Properties predicted by machine learning.

At the ML-r2SCAN level, amorphous ZrO2 with a CaMo overlayer (remark: a learned potential made the glass) shows an unrelaxed interfacial separation energy per unit area of 3.13 J m⁻².

According to ML-r2SCAN, amorphous ZrO2 with a Fe3Co overlayer (remark: a learned potential made the glass) has an unrelaxed interfacial separation energy per unit area of 2.27 J m⁻².